Values estimated by a neural network for materials that may not exist (not first-principles results):

Compound & Symmetry & Functional & Estimated band-gap energy [eV] \\
\hline
LiMgBi & #216 & ML-DD-RSH-CAM with spin-orbit coupling & 0.84 \\